Machine-learning estimates, not calculations

| compound | case | theory | remark | ε(+4/+3) − E_V [eV] |
|---|---|---|---|---|
| m-HfO2 | interstitial Be paired with an extra, interstitial Cu atom | surrogate HSE06 | shallow levels aren't counted | 1.77 |